BaCaTl2F10 (space group No. 139), at 300 kelvin
functional: ML-r²SCAN
lattice thermal conductivity along [001]: 1.30 W/m·K

Al5Se4 (space group No. 14), at 300 kelvin
functional: ML-r²SCAN
lattice thermal conductivity along [001]: 2.42 W/m·K

Mg2ZnP2 (space group No. 156), at 300 kelvin
functional: ML-r²SCAN
lattice thermal conductivity along [001]: 1.76 W/m·K

NaSr2AlP3 (space group No. 12), at 300 kelvin
functional: ML-r²SCAN
lattice thermal conductivity along [001]: 2.73 W/m·K

BaLa2GeN4 (space group No. 63), at 300 kelvin
functional: ML-r²SCAN
lattice thermal conductivity along [001]: 2.15 W/m·K

SrZnAsF (space group No. 146), at 300 kelvin
functional: ML-r²SCAN
lattice thermal conductivity along [001]: 2.46 W/m·K

CaAs2O(PO4)2 (space group No. 62), at 300 kelvin
functional: ML-r2SCAN+U
lattice thermal conductivity along [001]: 1.05 W/m·K

Ca2GeSiP4 (space group No. 82), at 300 kelvin
functional: ML-r²SCAN
lattice thermal conductivity along [001]: 1.95 W/m·K